Surrogate-model predictions

At the estimated HSE06 level, tantalum on the hafnium site beside iron replacing a hafnium atom in monoclinic HfO2 shows a binding energy (positive if they attract) (Fe_Hf(-2) + Ta_Hf(0) → Fe_Hf–Ta_Hf(-2)) of 0.16 eV.